Values estimated by a neural network

La5InGa2 in I4/mcm
functional: ML-r2SCAN meta-GGA
C11: 69 GPa

Er3InS6 in No. 36
functional: ML-r2SCAN meta-GGA
remark: 4f levels left out
predicted band-gap deformation potential dE_g/d ln V: 2.0 eV

Zr4BeN2 in No. 63
functional: ML-r2SCAN meta-GGA
universal elastic anisotropy index: 0.13

Ho6Zr2U3VSb15 in No. 6
functional: ML-r2SCAN meta-GGA
remark: 4f moments left out
largest sphere-integrated spin magnetic moment: 2.4 Bohr magnetons

ScCu6Au6 in No. 71
functional: ML-r2SCAN meta-GGA
reflectance (λ = 550 nm): 59 %

BaMg2Ni in No. 63
functional: ML-r2SCAN meta-GGA
unscreened Drude ħω_p: 3.5 eV

Mo4InGeC2 in No. 187
functional: ML-r2SCAN meta-GGA
average speed of sound: 3.6 km s⁻¹

K2Na4W6O21 in No. 14
functional: ML-r2SCAN meta-GGA
maximum phonon frequency: 971 cm⁻¹

NaCaCuAgCl6 in No. 178
functional: ML-r²SCAN+rVV10 and HSE06
maximum effective transverse piezoelectric stress constant of a clamped thin film: 0.07 C/m²

cubic NaI (110)/orthorhombic YF3 (111) interface
functional: ML-r²SCAN+rVV10
interface dipole (ID): 0.0 eV

RbAlMoF6 in No. 74
functional: ML-r²SCAN+U
m*_DOS (electrons): 1.7 m_e

HfNiCuGaSn in No. 129
functional: ML-r2SCAN meta-GGA
optical absorption per unit volume of a small spherical particle in water between 400 and 700 nm: 15 μm²/μm³

Sr3GeTe2S2 in No. 166
functional: ML-r²SCAN+rVV10 shifted to the HSE06 gap
refractive index n in the crystallographic c direction at λ = 589 nm: 3.0

Ce2CoIn8 in No. 123
functional: ML-r2SCAN meta-GGA
average interband dielectric loss factor ε″ over the 800–2500 nm band: 45

Fe3Pd in Fm-3m, neutral Fe vacancy
functional: ML-r2SCAN meta-GGA
total magnetic moment change ΔM upon vacancy formation: -2.50 Bohr magnetons

AuTaSb2 in No. 12
functional: ML-r²SCAN+rVV10
T_Debye: 241 K

Ga11N16 in P-4m2
functional: ML-r²SCAN+rVV10
ΔEf with SOC: -0.2 eV atom⁻¹

Mg2RuAl in No. 99
functional: ML-r2SCAN meta-GGA
real relative permittivity (n² − k²) at 633 nm: 3

non-crystalline Ge0.48Si0.28Hf0.24O2
functional: ML-r²SCAN with HSE06's shift
remark: a learned potential made the glass; this method failed a lab check
n(633 nm): 1.69

La4Zn4Cu3Ni in No. 160
functional: ML-r2SCAN meta-GGA
min. plasma freq.: 2.9 eV

C22H20Ag2F6Nb4O6S2 in No. 2
functional: ML-r²SCAN+rVV10 shifted to the HSE06 gap
predicted onset–gap separation (E_onset − E_gap): 0.06 eV

HgBiCuS3 in No. 11
functional: ML-r2SCAN meta-GGA
first moment of the normalized phonon density of states: 147 cm⁻¹

Li2Nb3ZnB8Au6 in No. 119
functional: ML-r2SCAN meta-GGA
ε″ (interband, 2 eV): 20

NaCa3F7 in No. 24
functional: ML-r2SCAN meta-GGA
vib. free energy (100 K): 44 meV/atom